Output of a DFT surrogate (not simulated directly).

ML-DFT (r2SCAN) run on Y2Ir2Cu (Immm) finished: G = 40.3 GPa
ML-r²SCAN+rVV10 run on C11H16Cl6Ni6 (P-1) finished: effective mass of electrons = 11.9 mₑ